Estimates, from a fitted model

ML-estimated band gap energy [electron volts]
Li2TiSe3: 0.9
Ba5MgS6: 3.5
Mg(ZnAs)2: 1.1
R-3 Li3BaMnC3: 1.0
TlPdBr3: 1.7
HgNa2SiTe4: 1.2
DyPb3S6: 1.0
Ba5In4S0.6Te3.4Se7: 1.9
Cs2PtI4.8Br1.2: 1.3
Ag2IrO3: 0.59
Sr6LiC3N7Cl4: 4.5
Hg3PbSb2Se8: 1.3
MgFe2S4: 0.8
LiTiAg3S4: 2.1
Pd0.75Zn0.25OP0.08: 0.9
K9RbGa3F19: 8.7